Machine-learning estimates, not calculations

1. CaAg(010) deposited on V₃Sn(100): ML-estimated r2SCAN+rVV10 work per unit area to separate the interface into two free surfaces 2 J/m²
2. MgB₄(101) deposited on HfPdSn(100): ML-estimated r2SCAN+rVV10 work per unit area to separate the interface into two free surfaces 2 J/m²
3. SrPd₂(111) deposited on GaAsO₄(0001): ML-estimated r2SCAN+rVV10 (remark: this method failed a lab check: work of separation) work per unit area to separate the interface into two free surfaces 2.4 J/m²
4. KSmS₂(101̄4) deposited on cubic PbTiO₃(110): ML-estimated r2SCAN+rVV10 work per unit area to separate the interface into two free surfaces 0.9 J/m²
5. RhSi(111) deposited on Ir₂P(111): ML-estimated r2SCAN+rVV10 work per unit area to separate the interface into two free surfaces 4.4 J/m²
6. Pm-3m Pd3Sn(110) on P42/mnm GeO2(110): ML-estimated r2SCAN+rVV10 (remark: this method failed a lab check: work of separation) work per unit area to separate the interface into two free surfaces 1.3 J/m²
7. TiTe₂(0001) deposited on CrI₃(0001): ML-estimated r2SCAN+rVV10 (remark: this method failed a lab check: work of separation) work per unit area to separate the interface into two free surfaces 0.2 J/m²
8. Ac(111) deposited on BaSiO₃(001): ML-estimated r2SCAN+rVV10 (remark: this method failed a lab check: work of separation) work per unit area to separate the interface into two free surfaces 0.8 J/m²
9. PdSi(011) deposited on Gd₂BiO₂(101): ML-estimated r2SCAN+rVV10 work per unit area to separate the interface into two free surfaces 1.6 J/m²
10. Pm-3m MgPd(110) on Im-3m Cs(110): ML-estimated r2SCAN+rVV10 work per unit area to separate the interface into two free surfaces 0.8 J/m²
11. Fm-3m K2Te(111) on P2/c NiWO4(120): ML-estimated r2SCAN+rVV10 work per unit area to separate the interface into two free surfaces 0.8 J/m²
12. R-3m CuRhO2(01-12) on Pna21 ZnCl2(010): ML-estimated r2SCAN+rVV10 work per unit area to separate the interface into two free surfaces 1 J/m²
13. ZrRh₃(100) deposited on RbF(100): ML-estimated r2SCAN+rVV10 (remark: this method failed a lab check: work of separation) work per unit area to separate the interface into two free surfaces 1 J/m²
14. Fm-3m GdSb(100) on I41/amd WB(001): ML-estimated r2SCAN+rVV10 work per unit area to separate the interface into two free surfaces 2.3 J/m²
15. Al(110) deposited on Ca₃WO₆(101̄): ML-estimated r2SCAN+rVV10 (remark: this method failed a lab check: work of separation) work per unit area to separate the interface into two free surfaces 1.6 J/m²
16. NiAl(110) bonded to LiCl(001): ML-estimated r2SCAN+rVV10 (remark: this method failed a lab check: a work of adhesion's change between two substrates) reversible work per unit area to separate the interface into two free surfaces 0.3 J/m²
17. Xe(111) deposited on SiGe(110): ML-estimated r2SCAN+rVV10 work per unit area to separate the interface into two free surfaces 0.2 J/m²
18. Ir(110) deposited on Co₂FeAl(100): ML-estimated r2SCAN+rVV10 work per unit area to separate the interface into two free surfaces 5.1 J/m²
19. IrO₂(100) deposited on PbTe(111): ML-estimated r2SCAN+rVV10 (remark: this method failed a lab check: work of separation) work per unit area to separate the interface into two free surfaces 1.2 J/m²
20. TiTc(110) deposited on FeAl₆(001): ML-estimated r2SCAN+rVV10 work per unit area to separate the interface into two free surfaces 4.1 J/m²
21. CuBS₂(101) deposited on ScAlN₂(010) [wurtzite (10-10)]: ML-estimated r2SCAN+rVV10 work per unit area to separate the interface into two free surfaces 1.9 J/m²
22. P42/mnm RuO2(100) on Imm2 Cu2SnTe3(121): ML-estimated r2SCAN+rVV10 work per unit area to separate the interface into two free surfaces 0.9 J/m²
23. Pm-3m ZrRh3(110) on I4/mcm W5Si3(110): ML-estimated r2SCAN+rVV10 work per unit area to separate the interface into two free surfaces 4.9 J/m²
24. hexagonal Co(101̄1) deposited on Ta₅N₆(0001): ML-estimated r2SCAN+rVV10 work per unit area to separate the interface into two free surfaces 3 J/m²